Approximate values from a learned model for real and hypothetical materials

## C5H5NIBr (P-1)
ML-r2SCAN+rVV10 results
ΔH_f: 0.0 eV/atom